BiTa2Sc6S5 (space group Pmmm, no. 47)
functional: ML-r2SCAN
C44: 59 GPa